Neither calculated nor measured, every value below is a machine-learned model's estimate of what the named method would find. Some random noise has been added.

ML-estimated r2SCAN+rVV10 | LaAlO3(10-14) coated with RuAl(110), with nitrogen at 7.4 atoms per nm² at the boundary (remark: this method failed a lab check: a work of adhesion's change between two substrates) | work of separation | 1.8 J/m^2
The ML-estimated DFT (r2SCAN) value of the energy of segregation (dopant at the optimal interface site minus dopant in the semiconductor) for a single gallium atom replacing Ge at the interface between ZrGe (FeB type) and Ge(111) (remark: an idealized interface) is -0.9 eV.
Based on ML-estimated hybrid DFT (HSE06), the binding energy (positive if they attract) (between neutral defects) for B on Sr's site next to P on Sr's site in tetragonal SrTiO3 (I4/mcm) is estimated at 0.53 eV.
For a system consisting of a pair made of As substituting for O and Fe in an interstitial position (As$_{O}$–Fe$_{i}$) in cuprite copper(I) oxide, the ML-estimated hybrid DFT (HSE06) binding energy E$_b$ for neutral defects (isolated defects minus complex) is 1.4 eV.
Note on the Mn(B)–V(N) center in c-BN: E_b (positive = bound) for neutral defects with ML-estimated hybrid DFT (HSE06) is 2.1 eV.
